A fitted model's guesses for materials that may not exist:

Compound  Space group  System  Functional  Surface energy [J/m²]
Ag2MgGeSeS3  P1  (101) surface  ML-r²SCAN+rVV10  0.54
monoclinic Fe8Co2Ga(31-1) surface  #12  -  ML-PBEsol  2.68